Surrogate-model predictions

Within ML-estimated r2SCAN+rVV10, tetragonal RbN3(100) grown on rhombohedral Bi2Se3(0001) is found to have a work of separation of 0.23 J/m². cubic TiIr3(111) grown on hexagonal Tm(0001) was studied in ML-estimated r2SCAN+rVV10, where its work of separation equals 4.39 J/m².